Estimated by a model fitted to DFT

Crystal; Theory; Remark; Work of separation [J/m2]
Fm-3m Pt(100) on Pnnm FeSe2(101); surrogate r2SCAN+rVV10; this method failed a lab check: work of separation; 2.32
Cu2ZnGeS4(001) [I-42m]/GeSe(001) [Pnma] interface; surrogate r2SCAN+rVV10; -; 0.49
CaHI(001) [P4/nmm]/Si3Ge(210) [P-4m2] [diamond structure (310)] interface; surrogate r2SCAN+rVV10; -; 0.22
HfSi(110) [Pnma]/Ti5Al2C3(0001) [R-3m] interface; surrogate r2SCAN+rVV10; -; 3.51